Rough figures, taken from calculations and perturbed at random

formula; space group; case; method; result
ordered Hf0.5Zr0.5O2; Pc; N_{O}-Y_{Hf} associate, an ordered alloy; approximate HSE06; transition level above valence band (+3/+2) 1.58 eV
zinc-blende GaP; F-43m; N on P's site next to Si on Ga's site; approximate HSE06; binding energy (positive if they attract) (Fermi level at mid-gap) -0.32 eV